Estimated by a model fitted to DFT

ML-r2SCAN+rVV10 run on cubic BaZrO3(110) on a tetragonal AcOCl(001) substrate finished: work of separation = 1.1 J/m²
ML-r2SCAN+rVV10 run on bct In(110) on a tetragonal RbAlF4(001) substrate (remark: this method failed a lab check: work of separation) finished: work of separation = 0.16 J/m²
ML-r2SCAN+rVV10 run on I4/mcm Pt3Ge(101) on Pnnm FeP2(010) (remark: this method failed a lab check: work of separation) finished: work of separation = 2.86 J/m²
ML-r2SCAN+rVV10 run on orthorhombic PtGe(001) on a trigonal Si3N4(10-10) substrate (remark: this method failed a lab check: work of separation) finished: work of separation = 2.14 J/m²
ML-r2SCAN+rVV10 run on B2 LiTl(110) on a zinc-blende BN(110) substrate (remark: this method failed a lab check: work of separation) finished: work of separation = 0.94 J/m²
ML-r2SCAN+rVV10 run on Pm-3m ThRh3(110) on I-42m Cu2ZnSiTe4(110) (remark: this method failed a lab check: work of separation) finished: work of separation = 2.52 J/m²
ML-r2SCAN+rVV10 run on tetragonal SrTiN2(001) on an orthorhombic ZrGeTe4(010) substrate finished: work of separation = 0.46 J/m²
ML-r2SCAN+rVV10 run on cubic Co2MnGa(111) on a hexagonal Ru(0001) substrate finished: work of separation = 4.78 J/m²
ML-r2SCAN+rVV10 run on Cmcm Zr3AlN(001) on Cmc21 Ag2GeS3(010) (remark: this method failed a lab check: work of separation) finished: work of separation = 2.82 J/m²
ML-r2SCAN+rVV10 run on cubic TiN(100) on a tetragonal Pd4S(100) substrate finished: work of separation = 2.22 J/m²
ML-r2SCAN+rVV10 run on P4/nmm Ba2OTe(001) on I4/mmm Ba2PbO4(001) finished: work of separation = 0.44 J/m²
ML-r2SCAN+rVV10 run on CoAl(110)/Li2SiO3(100) stack (remark: this method failed a lab check: a work of adhesion's change between two substrates) finished: work of separation = 0.47 J/m²
ML-r2SCAN+rVV10 run on Sr(001)/MoB2(10−14) stack (remark: this method has passed no lab check, and failed one on pairs that react) finished: work of separation = 2.17 J/m²
ML-r2SCAN+rVV10 run on cubic CoSi2(110) on a cubic LaZn(110) substrate finished: work of separation = 3.37 J/m²
ML-r2SCAN+rVV10 run on P4/mmm TiAl(001) on I-4 ZnGa2Se4(100) (remark: this method failed a lab check: work of separation) finished: work of separation = 2.48 J/m²
ML-r2SCAN+rVV10 run on D03 LaMg3(111) on an anti-K2NiF4-type Ca4P2O(001) substrate (remark: this method failed a lab check: work of separation) finished: work of separation = 1.14 J/m²